Estimated by a model fitted to DFT

monoclinic HfO2, complex of lithium at an interstitial site and the hafnium self-interstitial
functional: ML-predicted hybrid DFT (HSE06)
binding energy of the complex (isolated defects minus complex) for (Hf_{i}–Li_{i})⁺⁴ formed from Hf_{i}⁺³ + Li_{i}⁺¹: -0.42 eV

monoclinic ZrO2 (No. 14), complex of copper at an interstitial site and a magnesium-on-zirconium substitution
functional: ML-estimated hybrid DFT (HSE06)
binding energy of the complex (isolated defects minus complex) for (Mg_{Zr}–Cu_{i})⁻³ formed from Mg_{Zr}⁻² + Cu_{i}⁻¹: 0.23 eV